According to ML-r²SCAN+rVV10, Fm-3m Al(100) on Pnma PtSi(101) (remark: this method failed a lab check) has a separation work of 2.57 J/m^2.

At the ML-HSE06 + SOC level, the In0.9375Ga0.0625As/GaAs0.1875Sb0.8125 heterojunction, coherently strained to (110)-oriented CdSe (remark: this method failed a lab check) shows a conduction band discontinuity ΔE_c (positive if higher in GaAs0.1875Sb0.8125) of 0.67 eV.

At the ML-r²SCAN+rVV10 with HSE06 band edges level, monolayer InSe on TiSe2 (remark: this method failed a lab check) shows an n-type SBH of 1.34 eV.

At the ML-r2SCAN level, Be4B6O12S [I-43m] (at 300 K) shows an isotope-pure lattice thermal conductivity (LTC) of 61 W m-1 K-1.

According to ML-r²SCAN with hybrid band edges, 4H-SiC with an In0.6Si0.4O1.24N0.31 overlayer (remark: a learned potential made the glass; this method failed a lab check) has a conduction band offset (In0.6Si0.4O1.24N0.31 relative to 4H-SiC) of -1.30 eV.

According to ML-r²SCAN+rVV10, the GaAs(110) [F-43m]/InGaAs2(112) [P-4m2] [zincblende (110)] interface (remark: this method failed a lab check) has a separation work of 1.57 J/m^2.

According to ML-HSE06 + SOC, Al0.0625Ga0.9375N/In0.125Ga0.875N on AlN(0001) (remark: this method failed a lab check) has a valence band discontinuity ΔE_v (positive if higher in Al0.0625Ga0.9375N) of -0.28 eV.

According to ML-r2SCAN, Nb3Sn (110) [Pm-3n, No. 223] has a WF of 4.22 eV.

At the ML-HSE06 + SOC level, the Al0.5625Ga0.4375As/In0.125Al0.375Ga0.5As heterojunction, coherently strained to (001)-oriented GaAs (remark: this method failed a lab check) shows a valence band discontinuity ΔE_v (positive if higher in Al0.5625Ga0.4375As) of -0.17 eV.

At the ML-HSE06 level, Al2S3 (10-11) [R-3c, No. 167] (from the bulk band edges) shows a valence band maximum below the vacuum level of 7.77 eV.

At the ML-r2SCAN level, TbS [C2/m, No. 12] shows a shear elastic modulus of 51 GPa.

According to ML-r2SCAN, ScZr2N3 [I4/mmm] has an electrical resistivity at 300 K of 15.8 uOhm cm.

At the ML-r²SCAN+rVV10 with HSE06 band edges level, a substitutional Mg impurity at the Hg site (Mg_{Hg}) in CuHg2AlSe4 [I-4, No. 82] (in the growth that favours it most) (remark: further charges may be stable) shows a midgap formation energy of 0.08 eV.

At the ML-r2SCAN level, a Mo2C/CdS(0001) Schottky junction shows an interfacial energy σ of 1.07 J/m^2.

According to ML-r2SCAN, InZnAsO [P4/nmm, No. 129] (remark: without LO-TO splitting) has a top zone-centre optical mode of 441 cm⁻¹.

At the ML-r2SCAN level, W0.54Co0.17B0.29 metallic glass (remark: a learned potential made the glass) shows a formation energy of 0.09 eV/atom.

At the ML-HSE06 level, Mn5Ge3O12 [I41/a] shows a high-frequency relative permittivity of 4.14.

According to ML-r2SCAN, Sc4Mo5O17 [P-1, No. 2] has a low-frequency dielectric constant of 28.5.

At the ML-r²SCAN+rVV10 with HSE06 band edges level, YNiSb(110) [F-43m] on an InSe(0001) [P63/mmc] substrate shows a valence band discontinuity ΔE_v (positive if higher in YNiSb) of 0.90 eV.

According to ML-r²SCAN+rVV10, the ML ZrSe3/Ta(111) interface has a W_ad (unrelaxed) of 5.35 J/m^2.

At the ML-r2SCAN level, Zr4RuSi4 [C2/m] shows an E_form of -0.97 eV/atom.

According to ML-r²SCAN+U, In2UI2Cl4 [C2/m, No. 12] has an electron band mass of 15.0 mₑ.

At the ML-r2SCAN level, a-Si0.66Al0.26Ge0.08O1.87 (remark: a learned potential made the glass) shows a zero-frequency dielectric constant of 4.64.

At the ML-r²SCAN+rVV10 level, a two-layer ZrTeSe4 slab (remark: this method failed a lab check) shows an interfacial work of separation of 0.274 J/m^2.

According to ML-HSE06, an O monovacancy (V_{O}) in β-CaB4O7 (remark: further charges may be stable) has a charge-state transition level (1−/0) referenced to the VBM of 6.18 eV.

According to ML-r²SCAN+rVV10, C10H13AgO2S2 [P3m1, No. 156] has a K_0 of 13.4 GPa.

According to ML-r2SCAN, the (010) surface of Na8CdSb2O10 [P-1] has a valence band maximum below the vacuum level of 4.11 eV.

According to ML-r2SCAN, the (121) surface of Zr3Mn9Nb10Ge12Pt2 [P2221] has a surface energy of 1.89 J/m^2.

According to ML-r²SCAN+rVV10, Y2In4S9 (01-11) [P3m1, No. 156] (from the bulk band edges) has a valence band maximum below the vacuum level of 6.14 eV.

At the ML-r²SCAN with HSE06's shift level, a-Si0.34Zr0.25Ti0.23Sr0.18O1.82 (remark: a learned potential made the glass; this method failed a lab check) shows an estimated Tauc-plot optical bandgap of 4.60 eV.

At the ML-r²SCAN+rVV10 level, the PbTiO3(100) [Pm-3m]/Ti5Si3(10-10) [P63/mcm] interface (remark: this method failed a lab check) shows a separation work of 3.51 J/m^2.

According to ML-r2SCAN, FeAlGe [I4mm, No. 107] has an estimated band gap of 0.00 eV.